Surrogate-model predictions

One Y atom in place of a host W atom and C on the S sublattice on neighbouring sites in tungstenite (WS2) (P63/mmc) was studied in ML-estimated HSE06, where its equilibrium binding energy at the valence band's top equals 0.92 eV.